Estimates, from a fitted model

Each compound, then its ML-estimated heat of formation [eV per atom]
Br3CCs, -0.85
Mo2Pt, -0.19
Cd2O2SSr2Te, -1.84
Ni2O5Sc2, -2.68
CdP, -0.17
CoY, -0.17
EuIn, -0.58
Bi6O17Sr3V2, -2.06